Estimated by a model fitted to DFT

carborundum (space group P63mc, No. 186), V_C-mediated Ca_C diffusion, 4H, charge state 0 by estimated DFT-r2SCAN => migration barrier 4.52 eV